Predictions of a model fitted to DFT for real and hypothetical materials (not first-principles results):

ML-HSE06 + spin-orbit coupling run on junction between Ga₀.₅Al₀.₅Sb and Zn₀.₅Mg₀.₅S₀.₅Se₀.₅ grown on InAs(001) (remark: this method failed a lab check) finished: valence band discontinuity ΔEv (positive if higher in Al₀.₅Ga₀.₅Sb) = 1.8 eV
ML-HSE06 + spin-orbit coupling run on junction between Al₀.₈₁₂₅In₀.₁₈₇₅Sb and In₀.₁₈₇₅Al₀.₈₁₂₅As₀.₂₅Sb₀.₇₅ grown on AlSb(110) (remark: this method failed a lab check) finished: valence band discontinuity ΔEv (positive if higher in In₀.₁₈₇₅Al₀.₈₁₂₅Sb) = 0.1 eV
ML-HSE06 + spin-orbit coupling run on junction between In₀.₁₈₇₅Ga₀.₈₁₂₅As₀.₆₈₇₅Sb₀.₃₁₂₅ and Al₀.₇₅Ga₀.₂₅As grown on In₀.₃₇₅Al₀.₆₂₅As(001) (remark: this method failed a lab check) finished: valence band discontinuity ΔEv (positive if higher in In₀.₁₈₇₅Ga₀.₈₁₂₅As₀.₆₈₇₅Sb₀.₃₁₂₅) = 0.7 eV
ML-HSE06 + spin-orbit coupling run on In0.6875Al0.3125As/In0.1875Al0.8125As0.4375Sb0.5625 on GaAs(110) (remark: this method failed a lab check) finished: valence band discontinuity ΔEv (positive if higher in In₀.₆₈₇₅Al₀.₃₁₂₅As) = -0.4 eV
ML-HSE06 + spin-orbit coupling run on AlP/GaAs0.1875P0.8125 on GaAs(001) (remark: this method failed a lab check) finished: valence band discontinuity ΔEv (positive if higher in AlP) = -0.7 eV
ML-HSE06 + spin-orbit coupling run on junction between In₀.₀₆₂₅Al₀.₉₃₇₅As₀.₈₁₂₅P₀.₁₈₇₅ and In₀.₂₅Al₀.₆₈₇₅Ga₀.₀₆₂₅P grown on GaAs(110) (remark: this method failed a lab check) finished: valence band discontinuity ΔEv (positive if higher in In₀.₀₆₂₅Al₀.₉₃₇₅As₀.₈₁₂₅P₀.₁₈₇₅) = 0.2 eV
ML-HSE06 + spin-orbit coupling run on GaAs0.5Sb0.5/In0.375Al0.5Ga0.125As on AlAs0.5Sb0.5(001) (remark: this method failed a lab check) finished: valence band discontinuity ΔEv (positive if higher in GaAs₀.₅Sb₀.₅) = 0.6 eV
ML-HSE06 + spin-orbit coupling run on junction between AlSb₀.₂₅P₀.₇₅ and AlP₀.₅₆₂₅As₀.₄₃₇₅ grown on GaAs(001) (remark: this method failed a lab check) finished: valence band discontinuity ΔEv (positive if higher in AlP₀.₇₅Sb₀.₂₅) = 0.4 eV
ML-HSE06 + spin-orbit coupling run on junction between Al₀.₈₁₂₅In₀.₁₈₇₅As and Al₀.₆₈₇₅In₀.₃₁₂₅P grown on GaAs(001) (remark: this method failed a lab check) finished: valence band discontinuity ΔEv (positive if higher in In₀.₁₈₇₅Al₀.₈₁₂₅As) = 0.4 eV
ML-HSE06 + spin-orbit coupling run on Si0.34375Ge0.625Sn0.03125/Ge on Ge(110) (remark: this method failed a lab check) finished: valence band discontinuity ΔEv (positive if higher in Si₀.₃₄₃₇₅Ge₀.₆₂₅Sn₀.₀₃₁₂₅) = -0.2 eV
ML-HSE06 + spin-orbit coupling run on junction between Al₀.₅In₀.₅As and Al₀.₃₁₂₅Ga₀.₆₈₇₅As₀.₉₃₇₅Sb₀.₀₆₂₅ grown on InP(001) (remark: this method failed a lab check) finished: valence band discontinuity ΔEv (positive if higher in In₀.₅Al₀.₅As) = -0.3 eV
ML-HSE06 + spin-orbit coupling run on junction between Ge and In₀.₃₁₂₅Al₀.₆₈₇₅As₀.₇₅P₀.₂₅ grown on GaAs₀.₉₃₇₅Sb₀.₀₆₂₅(001) (remark: this method failed a lab check) finished: valence band discontinuity ΔEv (positive if higher in Ge) = 1.0 eV
ML-HSE06 + spin-orbit coupling run on junction between In₀.₅Al₀.₃₁₂₅Ga₀.₁₈₇₅Sb and Ga₀.₂₅In₀.₇₅Sb grown on InSb(001) (remark: this method failed a lab check) finished: valence band discontinuity ΔEv (positive if higher in In₀.₅Al₀.₃₁₂₅Ga₀.₁₈₇₅Sb) = -0.1 eV
ML-HSE06 + spin-orbit coupling run on junction between Ga₀.₆₈₇₅In₀.₃₁₂₅As and GaP₀.₄₃₇₅As₀.₅₆₂₅ grown on InP(001) (remark: this method failed a lab check) finished: valence band discontinuity ΔEv (positive if higher in In₀.₃₁₂₅Ga₀.₆₈₇₅As) = 0.0 eV
ML-HSE06 + spin-orbit coupling run on junction between AlP₀.₃₁₂₅As₀.₆₈₇₅ and Ge₀.₈₁₂₅Si₀.₁₈₇₅ grown on Si₀.₈₇₅Sn₀.₁₂₅(001) (remark: this method failed a lab check) finished: valence band discontinuity ΔEv (positive if higher in AlAs₀.₆₈₇₅P₀.₃₁₂₅) = -1.2 eV
ML-HSE06 + spin-orbit coupling run on InAs/Zn0.5625Mg0.4375S on GaAs(001) (remark: this method failed a lab check) finished: valence band discontinuity ΔEv (positive if higher in InAs) = 2.1 eV
ML-HSE06 + spin-orbit coupling run on junction between Al₀.₈₇₅In₀.₁₂₅P and In₀.₀₆₂₅Al₀.₃₁₂₅Ga₀.₆₂₅P grown on In₀.₃₁₂₅Al₀.₆₈₇₅P(001) (remark: this method failed a lab check) finished: valence band discontinuity ΔEv (positive if higher in In₀.₁₂₅Al₀.₈₇₅P) = -0.4 eV
ML-HSE06 + spin-orbit coupling run on junction between GaAs and Sn₀.₀₃₁₂₅Si₀.₉₆₈₇₅ grown on Si(110) (remark: this method failed a lab check) finished: valence band discontinuity ΔEv (positive if higher in GaAs) = 0.4 eV
ML-HSE06 + spin-orbit coupling run on junction between AlP₀.₂₅As₀.₇₅ and In₀.₆₂₅Al₀.₁₂₅Ga₀.₂₅As grown on In₀.₃₇₅Al₀.₆₂₅As(001) (remark: this method failed a lab check) finished: valence band discontinuity ΔEv (positive if higher in AlAs₀.₇₅P₀.₂₅) = -0.5 eV
ML-HSE06 + spin-orbit coupling run on junction between Ga₀.₁₂₅In₀.₈₇₅As and AlSb grown on InP(001) (remark: this method failed a lab check) finished: valence band discontinuity ΔEv (positive if higher in In₀.₈₇₅Ga₀.₁₂₅As) = -0.4 eV
ML-HSE06 + spin-orbit coupling run on In0.5Ga0.5P/Al0.5Ga0.5As0.9375P0.0625 on GaAs(110) (remark: this method failed a lab check) finished: valence band discontinuity ΔEv (positive if higher in In₀.₅Ga₀.₅P) = -0.2 eV
ML-HSE06 + spin-orbit coupling run on junction between CdTe₀.₆₂₅Se₀.₃₇₅ and Cd₀.₅₆₂₅Hg₀.₄₃₇₅Te grown on CdTe(001) (remark: this method failed a lab check) finished: valence band discontinuity ΔEv (positive if higher in CdSe₀.₃₇₅Te₀.₆₂₅) = -0.3 eV
ML-HSE06 + spin-orbit coupling run on junction between Ga₀.₆₈₇₅In₀.₃₁₂₅As and In₀.₃₇₅Al₀.₅₆₂₅Ga₀.₀₆₂₅As grown on InP(110) (remark: this method failed a lab check) finished: valence band discontinuity ΔEv (positive if higher in In₀.₃₁₂₅Ga₀.₆₈₇₅As) = 0.3 eV
ML-HSE06 + spin-orbit coupling run on junction between ZnO and Ga₀.₁₂₅Al₀.₈₇₅N grown on Mg₀.₁₂₅Zn₀.₈₇₅O(0001) (remark: this method failed a lab check) finished: valence band discontinuity ΔEv (positive if higher in ZnO) = 0.4 eV